Surrogate-model predictions

ML-predicted r2SCAN+rVV10 run on CuS2(110) covered by TmAu(110) finished: work of separation = 2.87 J/m²
ML-predicted r2SCAN+rVV10 run on Bi2O2S(021) covered by As2Te3(001) finished: work of separation = 0.37 J/m²
ML-predicted r2SCAN+rVV10 run on Sr2NBr(10-11) covered by Hf5Te4(110) (remark: this method failed a lab check: work of separation) finished: work of separation = 0.61 J/m²
ML-predicted r2SCAN+rVV10 run on K(110) on top of Si-terminated RuSi(111) (remark: this method has passed no lab check, and failed one on pairs that react) finished: work of separation = 1.33 J/m²
ML-predicted r2SCAN+rVV10 run on RuAl(110) covered by bcc W(110) finished: work of separation = 5.24 J/m²
ML-predicted r2SCAN+rVV10 run on V(110) covered by TiIr3(110) finished: work of separation = 6.13 J/m²
ML-predicted r2SCAN+rVV10 run on Tl(0001) on CaMoO4(112) (scheelite structure) (remark: this method failed a lab check: a work of adhesion's change between two substrates) finished: work of separation = 0.43 J/m²
ML-predicted r2SCAN+rVV10 run on Rb2TeCl6(100) covered by Co2Si(001) (remark: this method failed a lab check: work of separation) finished: work of separation = 0.44 J/m²
ML-predicted r2SCAN+rVV10 run on cubic HfO2(111) covered by KSmS2(0001) finished: work of separation = 0.26 J/m²
ML-predicted r2SCAN+rVV10 run on P4/nmm LaCuOSe(102) on Pm-3m CsPbBr3(100) finished: work of separation = 0.72 J/m²
ML-predicted r2SCAN+rVV10 run on NaMgF3(001) covered by InAs(110) finished: work of separation = 0.35 J/m²
ML-predicted r2SCAN+rVV10 run on Er(0001) covered by YCu5(0001) finished: work of separation = 3.19 J/m²